ML estimates for real and hypothetical materials.

| formula | symmetry | functional | electron effective mass in the ab plane [m0] |
|---|---|---|---|
| SrNb2O6 | P-31m, no. 162 | ML-r2SCAN | 3.6 |
| Fr3Sc(AsO4)2 | P-3m1, no. 164 | ML-r2SCAN | 0.42 |
| MgGaAlSe4 | I-4, no. 82 | ML-r2SCAN+rVV10 | 0.243 |
| RbNaTl2O2 | P3m1, no. 156 | ML-r2SCAN+rVV10 | 0.36 |
| Ra4Ru3TaO12 | R-3m | ML-r2SCAN | 5.6 |
| KNaNdNbO5 | P4/nmm, no. 129 | ML-r2SCAN | 0.75 |
| CsMgP | P4/nmm, no. 129 | ML-r2SCAN+rVV10 | 0.34 |
| KAlBr4 | R3c, no. 161 | ML-r2SCAN+rVV10 | 0.40 |
| Ba2CaAs2 | P-3m1, no. 164 | ML-r2SCAN+rVV10 | 0.42 |
| ZnMnTe2 | P3m1 | ML-r2SCAN | 1.35 |
| RbCdInCl6 | P312, no. 149 | ML-r2SCAN+rVV10 | 0.63 |
| Li2GeBr6 | R-3, no. 148 | ML-r2SCAN+rVV10 | 0.86 |
| Sr3CaCuO6 | R-3c | ML-r2SCAN+U | 7.4 |
| Cs3SrZn2F9 | P-3m1, no. 164 | ML-r2SCAN | 0.47 |
| CaYIO6 | P-31c, no. 163 | ML-r2SCAN | 0.72 |
| RbTlPbI6 | P312, no. 149 | ML-r2SCAN+rVV10 | 0.94 |
| BaNiV2O8 | P-3, no. 147 | ML-r2SCAN+U | 9.9 |
| Cs2KZrOF5 | I4mm, no. 107 | ML-r2SCAN | 0.97 |
| Co5Re3O15F | P63cm | ML-r2SCAN | 10.4 |
| BaPtF6 | R-3, no. 148 | ML-r2SCAN+U | 5.0 |
| K3TaSe3O | R3m, no. 160 | ML-r2SCAN+rVV10 | 1.50 |
| Ag2BeGeTe4 | I-4 | ML-r2SCAN+rVV10 | 0.258 |
| Cs2Ce2TeS3 | P3m1, no. 156 | ML-r2SCAN+rVV10 | 1.97 |
| GdScSO6 | P-31c, no. 163 | ML-r2SCAN+U | 6.0 |
| CeAg3Te3 | R-3, no. 148 | ML-r2SCAN+rVV10 | 3.9 |
| CsCdBiCl6 | P312, no. 149 | ML-r2SCAN+rVV10 | 1.32 |
| BaSr2As2 | I4/mmm | ML-r2SCAN+rVV10 | 0.41 |
| AlCrSeO6 | P42nm | ML-r2SCAN+U | 0.78 |
| NaGaMo3O8 | P6_3mc, no. 186 | ML-r2SCAN+U | 6.3 |
| LaSiSbO6 | P312 | ML-r2SCAN | 0.61 |
| Cs2ReH9 | P63mc | ML-r2SCAN | 4.2 |
| BaSr3CeNp3Sc4S24 | R3m, no. 160 | ML-r2SCAN | 18.3 |